Output of a DFT surrogate for real and hypothetical materials

Ca2PrMg2Zn (P3m1), Mg migration by the vacancy mechanism, path: the easiest; ML-r²SCAN on a learned potential's paths; migration barrier: 0.65 eV
amorphous Nb0.8Lu0.2O2.3/single-layer WSe2 insulator-semiconductor interface; ML-r²SCAN with hybrid band edges (remark: a learned potential made the glass; this method failed a lab check); electron barrier: -0.19 eV
melt-quenched amorphous La0.59Ta0.41O0.975N0.623; ML-r²SCAN (remark: a learned potential made the glass); formation energy: -2.51 eV/atom
melt-quenched amorphous 87.9SiO2–9.9Al2O3–2.2ZnO (mol%); ML-r²SCAN+rVV10 (remark: a learned potential made the glass); density: 2.32 g/cm³
monoclinic LiAlF4 (C2/c, No. 15), antisite Li on the Al sublattice (LiAl), at the defect's most favorable μ limit; ML-r²SCAN with HSE06 band edges (remark: further charges may be stable); formation energy with Fermi level in mid gap: -0.40 eV
Mg2Er contact on diamond(001); ML-r²SCAN with HSE06 band edges (remark: this method failed a lab check; 4f levels left out); electron barrier: 4.35 eV
fcc Co, dilute limit of Ca doping; ML-r²SCAN; heat of solution from its element: 2.80 eV
orthorhombic Bi3InS6 (Cmc21, No. 36); an ML model of an optimally tuned hybrid with spin-orbit coupling; estimated band gap: 1.66 eV
triclinic C4H6ClLiO6 (P-1, No. 2); ML-r²SCAN (remark: without LO-TO splitting); highest zone-center phonon frequency: 3501 cm⁻¹
monoclinic SnMo2O8 (P21/c, No. 14), Sn vacancy migration, ion charge: 2, path: the easiest; ML-r²SCAN on a learned potential's paths; migration barrier: 2.26 eV
orthorhombic Pr3Cu4Bi4 (Immm, No. 71); ML-r²SCAN; resistivity at 300 K: 53 μΩ cm
In0.375Ga0.625As0.75P0.25/In0.1875Al0.3125Ga0.5As interface, strained to AlAs (001); ML-HSE06 + SOC (remark: this method failed a lab check); electron barrier from the first layer into the second: 0.32 eV
cubic Ni5Se8 (F-43m, No. 216), neutral Se vacancy defect (VSe), selenium-rich environment; ML-r²SCAN; formation energy: 1.44 eV
orthorhombic NiCoSnS4 (Cmmm, No. 65); ML-r²SCAN+rVV10; plasma frequency: 1.43 eV
monoclinic In4SnSe2S6 (Cm, No. 8); ML-HSE; electronic permittivity: 6.92
tetragonal LiSc(SeO4)2 (I-4, No. 82); ML-r²SCAN (remark: without LO-TO splitting); highest zone-center phonon frequency: 870 cm⁻¹